Machine-learning estimates for real and hypothetical materials (not calculations)

According to ML-DFT (r2SCAN), the (110) surface plane of AlGa2Ti3 (C2/c) has a workfunction of 4.26 eV.

According to ML-DFT (r2SCAN), Al and Lu on each other's sites in YLu3Al7N11 (C2/c) (charge: 0) has a formation energy of a close antisite pair of 1.74 eV.